Calculated results with some random noise added

Compound  Symmetry  Case  Theory  Remark  Result
β-Si3N4  -  N-site S with an adjacent N vacancy carrying total charge +2  approximate r2SCAN  -  migration barrier (in all three dimensions) 5.49 eV
LiTaO3  -  +3 state of interstitial Mn atoms, rhombohedral, unpaired electrons: 4  approximate r2SCAN  -  kinetic barrier to long-range diffusion (within the (0 0 1) plane) 1.53 eV
Y3Al5O12  -  P interstitial [-1], garnet  approximate r2SCAN  In r2SCAN a form with the displaced host atom further from the guest, or the host further rearranged, lies up to 0.3 eV below the lowest compact form  migration enthalpy (in all three dimensions) 0.82 eV
Y2O3  Ia-3  vacancy-mediated C diffusion, bixbyite, on O's site, paired with a vacancy of O, charge -2  approximate HSE06  At the highest saddle the closed shell isn't the lowest electronic state  diffusion barrier (in all three dimensions) 2.64 eV
wurtzite ZnO  -  C atom at an interstitial site with charge +4  approximate HSE06  -  migration energy (within the (0 0 1) plane) 1.12 eV
HfZrO4  -  S interstitial with charge -2, ordered ferroelectric  approximate HSE06  In r2SCAN a form with the displaced host atom further from the guest, or the host further rearranged, lies up to 0.2 eV below the lowest compact form  migration barrier (within the (0 1 0) plane) 1.72 eV
GaSb  F-43m  Mg(i), q = +2, zinc-blende  approximate r2SCAN  -  migration barrier (in all three dimensions) 0.74 eV
ZrSiO4  -  mobile interstitial Mn in the 0 charge state, zircon-type, unpaired electrons: 3  approximate r2SCAN  -  hopping barrier for long-range diffusion (along [0 0 1]) 0 eV
HfO2  P21/c  interstitial silver diffusion, monoclinic, charge +2, unpaired electrons: 1  approximate r2SCAN  -  migration enthalpy (within the (1 0 0) plane) 3.45 eV
Si  Fd-3m  C migration by the interstitial mechanism, diamond-cubic, charge 0  approximate HSE06  -  rate-limiting migration barrier (in all three dimensions) 1.15 eV
WSe2  -  Si(i) in the +2 charge state, bulk 2H  approximate r2SCAN  -  diffusion barrier (within the (0 0 1) plane) 1.19 eV
GaP  -  Ta atom at an interstitial site, q = +2, zinc-blende, unpaired electrons: 3  approximate HSE06  If the spin changes on the way, to 1 unpaired electrons, the barrier in r2SCAN could be as low as 1.89 eV; If the spin changes on the way, to 1 unpaired electrons, the barrier in HSE06 could be as low as 2.06 eV  energy barrier for diffusion (excluding formation) (in all three dimensions) 1.69 eV